Throughout this document, values are a machine-learned model's estimates of what the named functional would produce, not calculations or measurements. Some random noise has been added.

Applied to a defect pair of Zr-site Au and interstitial Au in monoclinic ZrO2, ML-HSE06 gives the binding energy (positive if they attract) (between neutral defects) as about 1.7 eV.
Within ML-HSE06, the pairing energy for neutral defects (energy cost of separating the pair) for the S<sub>Se</sub>-Li<sub>i</sub> associate in ZnSe comes to about 0.9 eV.
The binding energy of the complex (neutral pair from neutral constituents, > 0 is attractive) obtained with ML-HSE06 for interstitial F next to interstitial Sc in Cu2O (Pn-3m) is about 2.57 eV.
For the Te_{F}–C_{F} center in cubic CaF₂, we find the ML-HSE06 complex binding energy (energy released on pairing) for neutral pair from neutral constituents to be 2.81 eV.
For P on O's site next to interstitial Pd in ceria (CeO2) (Fm-3m), the pair binding energy for neutral pair from neutral constituents (energy released on pairing) at the ML-HSE06 level of theory is 3.6 eV.
Within the ML-HSE06 approximation, the binding energy (positive if they attract) (between neutral defects) for a defect pair of an interstitial Al atom and Ba substituting for B (Al_i–Ba_B) in c-boron nitride takes the value 4.2 eV.
